Values estimated by a neural network for materials that may not exist (not first-principles results).

Task: estimate the ML-r2SCAN meta-GGA result for RuScN in P4/nmm, no. 129.
Answer: shear modulus 129 GPa